Neural-network predictions for materials that may not exist

ML-r²SCAN run on potassium hydrogen phosphoramidate (P2₁/c), (011)-oriented surface finished: surface energy γ = 0.37 J/m2